Neural-network predictions for real and hypothetical materials (not simulated directly).

YMnInS3 in Pnma by ML-r2SCAN -> estimated min. direct gap 1.4 eV
orthorhombic P$_{5}$H$_{4}$NBr in #43 by ML-r²SCAN+rVV10 -> estimated min. direct gap 2.8 eV